Machine-learning estimates, not calculations

| Crystal | Symmetry | Case | Functional | Remark | Result |
|---|---|---|---|---|---|
| wurtzite GaN | - | N vacancy next to a Ni atom at an interstitial site | estimated HSE06 | shallow levels aren't counted | +1/0 thermodynamic level (from VBM) 2.52 eV |
| baddeleyite-type HfO2 | - | Ba on Hf's site next to interstitial Cr | ML-estimated HSE06 | - | complex binding energy, Ba_Hf(-2) + Cr_i(+1) → Ba_Hf–Cr_i(-1) 0.93 eV |
| 4H-SiC | P63mc | B_C substitutional defect next to a single Ga atom replacing C | estimated HSE06 | - | binding energy (positive if they attract) (B_C(0) + Ga_C(+1) → B_C–Ga_C(+1)) 1.27 eV |
| bulk hexagonal BN | - | complex of the Mg-on-B substitution and an empty B lattice site at nearest-neighbour separation | ML-HSE06 | - | binding energy (positive if they attract) (Mg_B(-1) + v_B(-1) → Mg_B–v_B(-2)) 1.32 eV |
| baddeleyite (ZrO2) | - | Ta occupying one Zr site next to the Zr interstitial | ML-predicted HSE06 | shallow levels aren't counted | transition level above valence band (+3/+2) 3.82 eV |
| diamond cubic Si | - | one Bi atom in place of a host Si atom as a nearest neighbour of O at a site normally held by Si | surrogate HSE06 | - | complex binding energy, Bi_Si(+1) + O_Si(0) → Bi_Si–O_Si(+1) 1.49 eV |
| α-Al2O3 | - | Be_Al-In_Al complex | estimated HSE06 | - | binding energy at E_F = mid-gap 0.18 eV |
| alpha-quartz SiO2 | P3221 | nearest-neighbour pair of a single Cu interstitial and a vacant Si site | ML-estimated HSE06 | - | pair binding energy (v_Si(-4) + Cu_i(+1) → v_Si–Cu_i(-3)) 5.4 eV |